Estimated by a model fitted to DFT

Formula; System; Functional; Result
zinc-blende ZnSe; mobile interstitial As [-1]; estimated HSE06; migration barrier 0.69 eV
zinc-blende CdTe; Hf atom at an interstitial site with charge +1; estimated r2SCAN; long-range migration barrier 1.29 eV
diamond; interstitial O atom carrying total charge +2; ML-predicted HSE06; migration enthalpy 4.16 eV
GeO2; interstitial Co in the 0 charge state, α-quartz; ML-estimated r2SCAN; migration barrier 0.35 eV